Predictions of a model fitted to DFT for known or invented materials (not simulated directly).

Within ML-r2SCAN+rVV10, monoclinic TaSe<sub>3</sub>(10-1) grown on cubic Mo<sub>3</sub>Ge(110) (remark: this method failed a lab check) is found to have a work of separation of 2.42 J/m².